As2BaK2Li2NiS2 (space group No. 51) by ML-r2SCAN meta-GGA -> net moment 0.00 μB per atom